Machine-learning estimates, not calculations

When P4/mmm CoPt(101) on Pm-3m NdCd(111) is calculated with ML-r²SCAN+rVV10, the interfacial work of separation is 3.4 J/m2. We ran ML-r²SCAN+rVV10 on tetragonal Ca4Bi2O (001) covered by cubic Mo3Ge (100) (remark: this method failed a lab check: work of separation) and found that its interfacial work of separation is 1.7 J/m2. When cubic CdTe (110) covered by cubic NaI (110) is calculated with ML-r²SCAN+rVV10, the interfacial work of separation is 0.5 J/m2. When Pnma Nb2C(100) on Fd-3m YNi2(100) is calculated with ML-r²SCAN+rVV10, the interfacial work of separation is 3.8 J/m2. We ran ML-r²SCAN+rVV10 on tetragonal AgLaOS (001) covered by cubic Ge (110) and found that its interfacial work of separation is 1.3 J/m2. When Fm-3m KCl(110) on R-3c Ga2O3(0001) is calculated with ML-r²SCAN+rVV10, the interfacial work of separation is 0.9 J/m2. We ran ML-r²SCAN+rVV10 on tetragonal WSi2 (001) covered by hexagonal NbN (10-12) and found that its interfacial work of separation is 4 J/m2. We ran ML-r²SCAN+rVV10 on tetragonal Sr3Ti2O7 (001) covered by tetragonal NbAs (001) (remark: this method failed a lab check: work of separation) and found that its interfacial work of separation is 1.6 J/m2.